Estimates for ideal, clean interfaces

Within surrogate r2SCAN+rVV10, the LuIr₂(111)/CoSn₂(110) interface is found to have a work of separation (WoS) of 3.34 J/m^2. Within surrogate r2SCAN+rVV10, the YGe₃(010)/AuSn(101̄0) interface is found to have a work of separation (WoS) of 1.84 J/m^2. the FeCo(110)/Co₂B(110) interface was studied in surrogate r2SCAN+rVV10, where its work of separation (WoS) equals 4.47 J/m^2. Within surrogate r2SCAN+rVV10, F-43m AlP(111)B on P-3m1 BaMg2As2(0001) is found to have a work of separation (WoS) of 0.7 J/m^2. the TbHg(110)/ZnF₂(110) interface was studied in surrogate r2SCAN+rVV10 (remark: this method failed a lab check: work of separation), where its work of separation (WoS) equals 2.02 J/m^2. Within surrogate r2SCAN+rVV10, the Mo₃Si(111)/Cu(100) interface is found to have a work of separation (WoS) of 3.53 J/m^2. Pd(001)/ZnWO₄(010) was studied in surrogate r2SCAN+rVV10 (remark: this method failed a lab check: a work of adhesion's change between two substrates), where its interfacial cleavage energy equals 0.96 J/m^2. P63/mmc Re(0001) on P4/mbm Nb3Si2(100) was studied in surrogate r2SCAN+rVV10, where its work of separation (WoS) equals 4.27 J/m^2. Ni(001) on Ti-ended Ti5Si3(10−11) (Mn5Si3 structure) was studied in surrogate r2SCAN+rVV10 (remark: this method has passed no lab check, and failed one on pairs that react), where its interfacial cleavage energy equals 4.48 J/m^2. the FePd(001)/ZrSi₂(021) interface was studied in surrogate r2SCAN+rVV10, where its work of separation (WoS) equals 3.79 J/m^2. Be(0001) on YPO4(100) (zircon structure) was studied in surrogate r2SCAN+rVV10 (remark: this method failed a lab check: a work of adhesion's change between two substrates), where its interfacial cleavage energy equals 0.74 J/m^2. R-3m MgCN2(01-12) on Cmc21 Zn2PN3(100) was studied in surrogate r2SCAN+rVV10, where its work of separation (WoS) equals 0.58 J/m^2. the Y₄C₅(100)/PdGe(011) interface was studied in surrogate r2SCAN+rVV10, where its work of separation (WoS) equals 2.1 J/m^2. CuAu(101)/NbSi₂(0001) was studied in surrogate r2SCAN+rVV10 (remark: this method has passed no lab check, and failed one on pairs that react), where its interfacial cleavage energy equals 3.03 J/m^2. the InSb(111)A/RuAl₂(001) interface was studied in surrogate r2SCAN+rVV10, where its work of separation (WoS) equals 1.65 J/m^2. Within surrogate r2SCAN+rVV10, Mg(0001)/CaMoO₄(001) (remark: this method failed a lab check: a work of adhesion's change between two substrates) is found to have an interfacial cleavage energy of 0.75 J/m^2.